* (210) Zr2AgO4 surface (Pnma): ML-RPBE RPBE-calculated adsorption energy E_ads for CO -0.72 eV
* In0.4375Ga0.5625As/GaAs on InP(001): ML-HSE06 with spin–orbit coupling (remark: this method failed a lab check) electron barrier from the first layer into the second layer 0.21 eV
* NbTaMgSr3O9 (P3m1): ML-r2SCAN electronic contribution to the dielectric constant 4.20
* CaHfN2 (Cm): ML-r2SCAN m_e* 0.37 mₑ
* Sr2BO3Cl (P-3m1): ML-HSE06 electronic contribution to the dielectric constant 2.68
* V3Pd/β-Ga2O3(100) interface: ML-r²SCAN with HSE06 band edges (remark: this method failed a lab check) n-type Schottky barrier height 0.23 eV
* Bi2Na4O5 (P-1), Va_Na defect: ML-r²SCAN with HSE06 band edges (remark: further charges may be stable) (0/-1) thermodynamic transition level above the valence band edge 0.95 eV
* Zn3Mg2Te5 (C2): ML-TASK predicted band gap 3.21 eV
* AlIn3Sc4 (P4/mmm): ML-r2SCAN ħω_p 3.60 eV
* EuSeO3Cl (Pnma): ML-r2SCAN shear modulus of elasticity 15.1 GPa
* Ca3BiAs (Pmmn), at 300 K: ML-r²SCAN+rVV10 isotope-pure lattice thermal conductivity (LTC) 1.15 W/(m·K)
* NiAg2Ca2O2Se2 (I4/mmm): ML-r2SCAN (remark: without LO-TO splitting) highest-frequency Γ mode without LO–TO splitting 487 cm^-1
* MoFe3O6 (R3): ML-r²SCAN+U+rVV10 bulk modulus K 211 GPa
* TaMg2La3O9 (P21/c): ML-r2SCAN m_e* 3.0 mₑ
* Sc8Ru2Ag (Imm2): ML-r2SCAN ΔH_f -0.31 eV atom⁻¹
* (001) Rh2La3O7 surface (Cmc21): ML-r2SCAN surface formation energy 1.08 J m-2
* amorphous Ni82P11B7: ML-r2SCAN (remark: a learned potential made the glass; the modulus is about 15% above a fully relaxed glass's) Young's modulus E 120 GPa
* Pt3Sc4Nd3 (P63mc): ML-r2SCAN ΔH_f -0.85 eV atom⁻¹
* (001) TiHf5C6 surface (P4/mmm): an ML model of the study of adsorption in HSE06+D4 (starting from r²SCAN's structures) O adsorption energy (HSE06+D4) 0.25 eV
* ScPt3/germanium(110) interface: ML-r²SCAN with HSE06 band edges (remark: this method failed a lab check) n-type Schottky barrier height 0.57 eV
* Pd(001) on Bi2O3(010) (bismite structure): ML-r²SCAN+rVV10 (remark: this method failed a lab check) separation work 1.11 J m-2
* a-ZrO2–SiO2–Ta2O5 (42.8 mol% ZrO2, 41.6 mol% SiO2, 15.6 mol% Ta2O5): ML-r²SCAN with HSE06's shift (remark: a learned potential made the glass; this method failed a lab check) predicted optical gap E_opt from Tauc extrapolation 5.12 eV
* platinum ditelluride/3C-SiC(110) interface: ML-r2SCAN specific interface energy γ_i 1.90 J m-2
* a-Ge11Te38S51 (at.%): ML-r²SCAN with HSE06's shift (remark: a learned potential made the glass; this method failed a lab check) predicted optical gap E_opt from Tauc extrapolation 0.96 eV
* (20-1) SrMnAs2O8 surface (C2/m): ML-r²SCAN+U surface formation energy 0.73 J m-2
* β-AlGaO3/β-Ga2O3 on β-Al0.5In0.25Ga1.25O3(010): an ML model of a dielectric-dependent hybrid with spin–orbit coupling (remark: this method failed a lab check) hole barrier from the first layer into the second layer -0.01 eV
* ThV4Te4Mo3W3 (P-1): ML-HSE06 predicted band gap 0.00 eV
* LiCu2SbS4 (I-4): ML-r²SCAN+rVV10 predicted band gap 0.46 eV
* RuIr2Sb6 (C2/m), (201) surface: ML-r2SCAN WF 4.71 eV
* Nb5Sb4/SiGe(110) interface: ML-r2SCAN specific interface energy γ_i 0.91 J m-2
* (110) GaAgSr4 surface (C2/c): ML-r2SCAN WF 2.52 eV
* (111) RhSr2Ba3Br3F23 surface (Pm): ML-r2SCAN surface formation energy 0.26 J m-2